These calculated values have been blurred a little, so none is exact

approximate DFT (r2SCAN) gives N interstitial migration in C [Fd-3m] (diamond-cubic, charge state 0, unpaired electrons: 1) a migration barrier in all three dimensions of 2.21 eV.

approximate DFT (r2SCAN) predicts that Ni interstitial migration in ZnSe [F-43m] (zinc-blende, charge state 0) has a migration barrier in all three dimensions of 0.76 eV.

approximate DFT (r2SCAN) gives vanadium interstitial migration in BN [F-43m] (zinc-blende, charge state +2, unpaired electrons: 3) (remark: If the spin changes on the way, to 1 unpaired electrons, the barrier in r2SCAN could be as low as 1.42 eV; If the spin changes on the way, to 1 unpaired electrons, the barrier in HSE06 could be as low as 1.44 eV) a migration barrier in all three dimensions of 2.06 eV.